{"formula": "NbWO2Cl4", "sg": "Pmmn", "xc": "ML-r2SCAN+rVV10", "compression modulus [GPa]": 39}
{"formula": "Ta2NbPd8", "sg": "C2/m, #12", "xc": "ML-DFT (r2SCAN)", "estimated E_gap [eV]": 0.0}
{"formula": "Ba6Cu4Ni5As2P8", "sg": "P-1, #2", "xc": "ML-hybrid DFT (HSE06)", "estimated E_gap [eV]": 0.0}
{"formula": "In0.6875Ga0.3125As/In0.25Al0.75Sb on In0.81Al0.19As(001)", "xc": "ML-HSE06 with spin–orbit coupling", "remark": "this method failed a lab check", "valence band offset of In0.6875Ga0.3125As with respect to In0.25Al0.75Sb [eV]": -0.5}
{"formula": "a-Si0.85Ba0.15OxNy (N/(N+O) = 0.2)", "xc": "ML-r2SCAN+rVV10", "remark": "a learned potential made the glass", "E_form [eV atom⁻¹]": -2.6}
{"formula": "Ti5Si3 on α-Ga2O3(0001)", "xc": "ML-DFT (r2SCAN)", "specific interface energy γi [J/m^2]": -2.9}
{"formula": "SnSb2Te4 (0001)/Ca2Ge (011)", "xc": "ML-r2SCAN+rVV10", "remark": "this method failed a lab check", "W_sep [J/m^2]": 1.0}
{"formula": "Mg2Ga2O5(01-11) slab", "sg": "P-3m1, #164", "xc": "an ML model of the study of adsorption in HSE06+D4 (starting from r2SCAN's structures)", "OH adsorption energy (HSE06+D4) [eV]": 1.5}
{"formula": "crystalline HfWN2/Al2O3", "xc": "ML-DFT (r2SCAN)", "remark": "a learned potential made the glass; this method failed a lab check", "effective work function (EWF) [eV]": 4.7}
{"formula": "BaLaVTaO6", "sg": "P-43m", "xc": "ML-DFT (r2SCAN)", "estimated E_gap [eV]": 0.6}
{"formula": "Cmcm TaB(111) on P63/mmc PtSn(10-10)", "xc": "ML-r2SCAN+rVV10", "remark": "this method failed a lab check", "W_sep [J/m^2]": 2.5}
{"formula": "BaSnF6 (11-20)/Ge4As2Te7 (0001)", "xc": "ML-r2SCAN+rVV10", "remark": "this method failed a lab check", "W_sep [J/m^2]": 0.2}
{"formula": "Y2O2(SeO3)", "sg": "P2_12_12_1, #19", "xc": "ML-DFT (r2SCAN)", "remark": "without LO-TO splitting", "top zone-centre optical mode [1/cm]": 835}
{"formula": "Na14Cd2O9", "sg": "P-3", "case": "Zn on Na's site, in the growth that favours it most", "xc": "ML-r2SCAN with HSE06 band edges", "remark": "further charges may be stable", "formation energy with the Fermi level at midgap [eV]": 0.1}
{"formula": "solid solution of hydrogen in silver at a temperature of 500 K", "xc": "ML-DFT (r2SCAN)", "ΔG_seg at grain boundaries [eV]": 0.0}
{"formula": "TbZn (100) on BaO (100)", "xc": "ML-r2SCAN+rVV10 with HSE06 band edges", "remark": "this method failed a lab check; 4f levels left out", "Ec − EF at the interface [eV]": 0.1}